# Surrogate-model predictions for real and hypothetical materials

[ML-r²SCAN+SOC] Ge2ON2 (Cc): r2SCAN+SOC band gap = 3.17 eV
[ML-DFT (r2SCAN)] Sm22Y11Ge30 (Pmmm) (remark: probably metallic, and in good metals electrons carry most of the heat): minimum lattice thermal conductivity = 0.646 W m-1 K-1
[ML-DFT (r2SCAN)] La2Zn2Cu5Ni3 (P-1): absorption cross section per unit volume of a small sphere in water from 700 to 1350 nm = 4.70 μm²/μm³
[ML-r²SCAN+rVV10] monoclinic neodymium phosphate (001) grown on tetragonal scandium vanadate (100): interface dipole Δ = -0.26 eV